Estimated by a model fitted to DFT

NiGe(011)–Al(111) interface
functional: ML-predicted r²SCAN+rVV10
remark: this method has passed no lab check, and failed one on pairs that react
W_sep: 1.96 J m-2

P63/mmc Ti3SiC2(0001) on P4/mbm YB4(110)
functional: ML-predicted r²SCAN+rVV10
W_sep: 4.54 J m-2

tetragonal PbTiO₃(100)/orthorhombic DyCl₃(010)
functional: ML-predicted r²SCAN+rVV10
W_sep: 0.37 J m-2

cubic NbO(100)/rhombohedral LiRhO₂(101̄4)
functional: ML-predicted r²SCAN+rVV10
remark: this method failed a lab check: work of separation
W_sep: 4.44 J m-2

cubic Pd₃Sn(111)/orthorhombic SrCaSi(001)
functional: ML-predicted r²SCAN+rVV10
remark: this method failed a lab check: work of separation
W_sep: 1.95 J m-2

tetragonal Nb₃Si(100)/orthorhombic MoGe₂(101)
functional: ML-predicted r²SCAN+rVV10
W_sep: 3.65 J m-2

orthorhombic ThS₂(001)/cubic Rb₂PtCl₆(100)
functional: ML-predicted r²SCAN+rVV10
W_sep: 0.5 J m-2

C49-structured TiSi₂(010)–Be(0001) interface
functional: ML-predicted r²SCAN+rVV10
remark: this method has passed no lab check, and failed one on pairs that react
W_sep: 2.63 J m-2

Pm-3m LaCd(110) on P63/mmc Pt2B(0001)
functional: ML-predicted r²SCAN+rVV10
W_sep: 3.38 J m-2

cubic MgCu₂(110)/cubic Cu(110)
functional: ML-predicted r²SCAN+rVV10
W_sep: 3.57 J m-2

cubic TbAs(100)/orthorhombic Bi₂S₃(100)
functional: ML-predicted r²SCAN+rVV10
remark: this method failed a lab check: work of separation
W_sep: 0.52 J m-2

Fm-3m Cu(100) on C2/c Ba2ZnO3(001)
functional: ML-predicted r²SCAN+rVV10
remark: this method failed a lab check: work of separation
W_sep: 1.12 J m-2

Fm-3m CaO(100) on P-4m2 Ga2AsP(001) [zincblende (100)]
functional: ML-predicted r²SCAN+rVV10
W_sep: 0.93 J m-2

cubic Mo₃Al₂C(100)/cubic RbCl(100)
functional: ML-predicted r²SCAN+rVV10
remark: this method failed a lab check: work of separation
W_sep: 0.66 J m-2

cubic NiSi₂(111)/tetragonal CoSn₂(100)
functional: ML-predicted r²SCAN+rVV10
W_sep: 1.56 J m-2

Pnma NiSi(001) on R-3m LiPb(11-20)
functional: ML-predicted r²SCAN+rVV10
W_sep: 1.53 J m-2

hexagonal Nb₂GaC(101̄0)/rhombohedral Bi(011̄2)
functional: ML-predicted r²SCAN+rVV10
W_sep: 1.53 J m-2

Ti-terminated CaTiO₃(010)–Nb(110) interface
functional: ML-predicted r²SCAN+rVV10
remark: this method failed a lab check: a work of adhesion's change between two substrates
W_sep: 2.52 J m-2

tetragonal TaO₂(100)/orthorhombic PtGe₂(010)
functional: ML-predicted r²SCAN+rVV10
W_sep: 0.85 J m-2

orthorhombic PtGe(011)/hexagonal ScB₂(101̄1)
functional: ML-predicted r²SCAN+rVV10
W_sep: 2.48 J m-2

Fd-3m ZrMo2(100) on R-3m SrSn2As2(0001)
functional: ML-predicted r²SCAN+rVV10
W_sep: 2.25 J m-2

cubic Ag(100)/orthorhombic SrSi₆N₈(010)
functional: ML-predicted r²SCAN+rVV10
remark: this method failed a lab check: work of separation
W_sep: 1.17 J m-2

cubic NdPt₂(110)/orthorhombic Gd₃NbO₇(100)
functional: ML-predicted r²SCAN+rVV10
remark: this method failed a lab check: work of separation
W_sep: 2.24 J m-2

Cmc21 K2Se3(110) on Pmn21 Cu2MgSiSe4(010)
functional: ML-predicted r²SCAN+rVV10
W_sep: 0.44 J m-2

MgWO₄(010)–TiN(001) interface
functional: ML-predicted r²SCAN+rVV10
remark: this method failed a lab check: a work of adhesion's change between two substrates
W_sep: 0.75 J m-2

hexagonal Pt₂Ge(101̄0)/orthorhombic Pd₃Te₂(010)
functional: ML-predicted r²SCAN+rVV10
W_sep: 2.37 J m-2

P63/mmc Hf(0001) on R-3m RbYS2(10-14)
functional: ML-predicted r²SCAN+rVV10
remark: this method failed a lab check: work of separation
W_sep: 1.12 J m-2

hexagonal Zr(101̄1)/orthorhombic PrScO₃(001)
functional: ML-predicted r²SCAN+rVV10
remark: this method failed a lab check: work of separation
W_sep: 2.24 J m-2

cubic YAg(110)/tetragonal Hf₅Te₄(110)
functional: ML-predicted r²SCAN+rVV10
W_sep: 1.54 J m-2

hexagonal Zr₂InN(0001)/hexagonal Hf(101̄0)
functional: ML-predicted r²SCAN+rVV10
W_sep: 3.59 J m-2

orthorhombic ScGe(001)/cubic Mo₃Si(100)
functional: ML-predicted r²SCAN+rVV10
W_sep: 3.61 J m-2

monoclinic Sr₂Ru₃O₁₀(100)/cubic Rb₂S(111)
functional: ML-predicted r²SCAN+rVV10
remark: this method failed a lab check: work of separation
W_sep: 0.56 J m-2